Estimates for ideal, clean interfaces

1. film of orthorhombic Ir₂Si(010) on cubic Fe(110): ML-estimated r2SCAN+rVV10 interface separation energy 4.64 J/m2
2. I-42d CdSnP2(110) on F-43m CdTe(110): ML-estimated r2SCAN+rVV10 interface separation energy 0.49 J/m2
3. film of hexagonal SrAg₅(0001) on tetragonal In(101): ML-estimated r2SCAN+rVV10 interface separation energy 1.67 J/m2
4. film of SiO₂(101) [I4̄2d] on trigonal SrMg₂Bi₂(101̄1): ML-estimated r2SCAN+rVV10 interface separation energy 1.7 J/m2
5. film of monoclinic Pt₃Si(101̄) on cubic Fe₄N(110): ML-estimated r2SCAN+rVV10 interface separation energy 4.52 J/m2
6. Os(0001)/antifluorite-type Na₂O(110): ML-estimated r2SCAN+rVV10 (remark: this method failed a lab check: a work of adhesion's change between two substrates) work of interfacial separation per unit area 1.19 J/m2
7. P63/mmc Nb2AlC(0001) on R-3m RbLaO2(0001): ML-estimated r2SCAN+rVV10 (remark: this method failed a lab check: work of separation) interface separation energy 0.35 J/m2
8. C2/m Ga2O3(100) on C2/c BiO2(11-1): ML-estimated r2SCAN+rVV10 interface separation energy 0.59 J/m2
9. film of tetragonal Ca₄As₂O(101) on cubic K₂O(111): ML-estimated r2SCAN+rVV10 interface separation energy 0.95 J/m2
10. Fm-3m Ir(110) on Fm-3m ScSb(100): ML-estimated r2SCAN+rVV10 interface separation energy 3.26 J/m2
11. P63/mmc Nb2GaC(10-10) on Fm-3m K2PtCl6(110): ML-estimated r2SCAN+rVV10 (remark: this method failed a lab check: work of separation) interface separation energy 1.5 J/m2
12. F-43m CdS(111)A on R-3 SbI3(01-12): ML-estimated r2SCAN+rVV10 interface separation energy 0.61 J/m2
13. film of rhombohedral CaSnO₃(0001) on rhombohedral NaScO₂(0001): ML-estimated r2SCAN+rVV10 interface separation energy 1.93 J/m2
14. Al(111)/Ga₂O₃(0001) (corundum type): ML-estimated r2SCAN+rVV10 (remark: this method failed a lab check: a work of adhesion's change between two substrates) work of interfacial separation per unit area 1.69 J/m2
15. film of orthorhombic GdGaO₃(001) on cubic La₂Hf₂O₇(110): ML-estimated r2SCAN+rVV10 interface separation energy 1.25 J/m2
16. Pm-3m TbHg(100) on P4132 Ta3Al2C(100): ML-estimated r2SCAN+rVV10 interface separation energy 3.55 J/m2
17. film of hexagonal Sr(101̄0) on trigonal AlPO₄(0001): ML-estimated r2SCAN+rVV10 (remark: this method failed a lab check: work of separation) interface separation energy 2.26 J/m2
18. film of tetragonal HfH₂(112) on monoclinic Pt₅Se₄(001): ML-estimated r2SCAN+rVV10 interface separation energy 2.62 J/m2
19. film of tetragonal Sn(110) on cubic PrMg₂(111): ML-estimated r2SCAN+rVV10 interface separation energy 2.23 J/m2
20. film of cubic ZrRu(110) on cubic Cu(100): ML-estimated r2SCAN+rVV10 interface separation energy 3.62 J/m2
21. film of tetragonal Ta₃B₂(100) on cubic SnTe(100): ML-estimated r2SCAN+rVV10 (remark: this method failed a lab check: work of separation) interface separation energy 2.92 J/m2
22. film of TaN(112̄0) [P6̄2m] on tetragonal PaAs₂(001): ML-estimated r2SCAN+rVV10 interface separation energy 1.38 J/m2
23. film of hexagonal Nd(0001) on cubic GaN(110): ML-estimated r2SCAN+rVV10 (remark: this method failed a lab check: work of separation) interface separation energy 2.61 J/m2
24. film of cubic Co₂FeGa(100) on cubic Ag(100): ML-estimated r2SCAN+rVV10 interface separation energy 3.38 J/m2